Estimates, from a fitted model

# ML-estimated Debye temperature θ_D [K]
ZnZrNi2Sb2: 310
SiMo5O2 (I4/mcm): 390
Co1 La1 Si3: 460
N2 Si2 Y1: 590
intermetallic BaFe2Au9: 160
Cr1 S3 Si1: 340
Mn2.66Rh5B1.4Fe0.6: 360
cesium cobalt sulfide CsCo2S3: 200
Ag1 Sb1 Ti1: 230
Sb0.8Bi0.2: 180
scandium phosphide ScP2: 520
europium silver arsenide EuAg3As2: 190
Sr0.15Ba0.85LaNiO4: 350
monoclinic Li1 Lu1 Mo2 O8 (C2/c): 340
cubic titanium iron nitride TiFeN (F-43m): 610
rhombohedral Fe1 O6 Sn1 V2 (R-3): 480